Surrogate-model predictions for possibly hypothetical materials (not calculations).

| crystal | space group | theory | estimated least direct gap with spin-orbit coupling [eV] |
|---|---|---|---|
| AlAsSeZn | Pmn2_1 | ML-r2SCAN+rVV10 | 1.9 |
| CuF11La2 | Ibam | ML-r²SCAN | 1.0 |
| BiF8KZn2 | I4/mmm | ML-HSE | 5.6 |
| Cl6PtTe2 | P-1 | ML-HSE | 2.7 |
| BrCaF7Hf | Cmcm | ML-r²SCAN | 3.0 |
| AgLi2Sb | Pca2_1 | ML-HSE | 0.7 |
| GaPTe | P2_1/c | ML-r²SCAN | 1.1 |
| CsAuThS3 | Cmcm | ML-r2SCAN+rVV10 | 2.4 |
| Cs6MoP4 | P2 | ML-HSE | 1.3 |
| GeMgO5Si | C2/c | ML-HSE | 5.8 |
| AgBaFTe | P3m1 | ML-r2SCAN+rVV10 | 1.7 |
| Cl6HfNaTl | P-31c | ML-r2SCAN+rVV10 | 3.7 |